crystal & space group & theory & imaginary part of the dielectric constant due to interband transitions at 3 eV \\
\hline
Ca₂IrGe₂ & P4/mbm & ML-r2SCAN & 12.6 \\
Pd₃Zn₂Al & Cmmm & ML-r2SCAN & 6.31 \\
BaLaSr10 & Pmmm & ML-r2SCAN & 2.66 \\
Ca₂LiMg₇ & P4̄m2 & ML-r2SCAN & 3.81 \\
MgAl4 & I4/m & ML-r2SCAN & 6.73 \\
Sr3YAl4 & P4/mmm & ML-r2SCAN & 8.7 \\
Ba5Lu2Mn2Sn2Se9 & P4mm & ML-r²SCAN+rVV10 & 4.46 \\
NbSn₂Bi & Pbcm & ML-r2SCAN & 23.3 \\
Sr2Cu2In & Immm & ML-r2SCAN & 5.31 \\
V₂ZnRe₅Mo₂ & P4/mmm & ML-r2SCAN & 27.8 \\
Hf2Pt9Zn & P-1 & ML-r2SCAN & 21.0 \\
La₂CdZn₄Sn₃ & P4̄m2 & ML-r2SCAN & 19.3 \\